MgNiAl [I4₁md, #109], (110)-oriented surface by an ML model of the study of adsorption in HSE06+D4 (starting from r2SCAN's structures) => adsorption energy ΔE_H calculated with HSE06+D4 -0.69 eV
CaPt₃ [Cmcm, #63], (130)-oriented surface by an ML model of the study of adsorption in HSE06+D4 (starting from r2SCAN's structures) => adsorption energy ΔE_S calculated with HSE06+D4 -2.33 eV
Hf₅Sn₂C₃ [P-1, #2], (100)-oriented surface by ML-r2SCAN meta-GGA => meta-GGA (r2SCAN) adsorption energy for *H -0.73 eV
Y2Mg3Cu9 [C222], (001) surface by an ML model of the study of adsorption in HSE06 (starting from r2SCAN's structures) => adsorption energy E_ads of H at the HSE06 level -0.67 eV
Nb₉O₁₄ [P4mm, #99], (111)-oriented surface by ML-RPBE => Ead of O using RPBE -1.74 eV
Zr₈Sc₄C₉ [Pm, #6], (100)-oriented surface by ML-RPBE => Ead of C using RPBE 1.33 eV
Cr₂AlC [P6₃/mmc, #194], (10-10)-oriented surface by ML-RPBE => Ead of H using RPBE -0.19 eV
Ca₂Ru₃Si [R-3m, #166], (10-11)-oriented surface by ML-RPBE => Ead of N using RPBE -1.00 eV
AuCu₃ [Pm-3m, #221], (110)-oriented surface by ML-r2SCAN meta-GGA => ΔE_CO* (r2SCAN) -0.95 eV
RaIrO₃ [Pnma, #62], (100)-oriented surface by ML-r2SCAN meta-GGA => ΔE_CH₃* (r2SCAN) 0.17 eV
TaGe₂ [P6₂22, #180], (0001)-oriented surface by ML-RPBE => Ead of O using RPBE -0.96 eV
Ru₂AlSi₃ [P4mm, #99], (001)-oriented surface by an ML model of the study of adsorption in HSE06 (starting from r2SCAN's structures) => adsorption energy E_ads of S at the HSE06 level -1.52 eV
Mn₆Ni₁₆N₇ [I4/mmm, #139], (100)-oriented surface by ML-RPBE => Ead of O using RPBE -0.09 eV
ZrGa₂ [Fddd, #70], (001)-oriented surface by ML-RPBE => Ead of O using RPBE -0.80 eV
Si₄BN₂ [Cmcm, #63], (130)-oriented surface by ML-RPBE => ΔE_OH* (RPBE) -1.31 eV
Hf4ZrTa3Co8 [P21/m], (210) surface by ML-RPBE => Ead of N using RPBE -1.91 eV
FeMg [P-3m1, #164], (0001)-oriented surface by ML-r2SCAN meta-GGA => meta-GGA (r2SCAN) adsorption energy for *O -1.75 eV
Co₁₇Al₁₅ [P4/mmm, #123], (001)-oriented surface by ML-r2SCAN meta-GGA => meta-GGA (r2SCAN) adsorption energy for *H -0.74 eV
La₆IrIn₂ [P-62m, #189], (11-21)-oriented surface by ML-RPBE => Ead of O using RPBE -3.12 eV
TiMnAuP [P4/mmm, #123], (103)-oriented surface by ML-RPBE => Ead of H using RPBE -0.24 eV
Cr₂Ru₃Zr [P-6m2, #187], (0001)-oriented surface by ML-RPBE => Ead of O using RPBE -1.31 eV
WMgB [P-3m1, #164], (0001)-oriented surface by an ML model of the study of adsorption in HSE06+D4 (starting from r2SCAN's structures) => adsorption energy ΔE_Cl calculated with HSE06+D4 -2.04 eV
Hf₄As₅ [C2/m, #12], (31-2)-oriented surface by ML-RPBE => Ead of H using RPBE 0.27 eV
NbB [Cmcm, #63], (111)-oriented surface by an ML model of the study of adsorption in HSE06+D4 (starting from r2SCAN's structures) => energy of adsorption of CO from the D4-corrected HSE06 hybrid functional -2.05 eV
rutile RuO₂, (100)-oriented surface by an ML model of the study of adsorption in HSE06+D4 (starting from r2SCAN+rVV10's structures) => energy of adsorption of CO from the D4-corrected HSE06 hybrid functional -1.52 eV
ScN [F-43m], (331) surface by ML-r2SCAN meta-GGA => meta-GGA (r2SCAN) adsorption energy for *H -0.71 eV
ScAu₂Ga [Amm2, #38], (031)-oriented surface by ML-RPBE => Ead of H using RPBE -0.07 eV
Ti₉Ga₇ [P4mm, #99], (101)-oriented surface by ML-RPBE => Ead of H using RPBE -1.04 eV
Fe₃NiAs₈ [P2/m, #10], (10-2)-oriented surface by ML-r2SCAN meta-GGA => meta-GGA (r2SCAN) adsorption energy for *H -0.14 eV
TlGa₅Te₈ [P2, #3], (101)-oriented surface by an ML model of the study of adsorption in HSE06+D4 (starting from r2SCAN+rVV10's structures) => energy of adsorption of CO from the D4-corrected HSE06 hybrid functional -0.38 eV
V₂Ag₆C [R-3m, #166], (01-15)-oriented surface by an ML model of the study of adsorption in HSE06 (starting from r2SCAN's structures) => HSE06 adsorption energy of OH -0.83 eV
Ru₅Ga₄ [I4/m, #87], (001)-oriented surface by an ML model of the study of adsorption in HSE06+D4 (starting from r2SCAN+rVV10's structures) => energy of adsorption of CO from the D4-corrected HSE06 hybrid functional -1.94 eV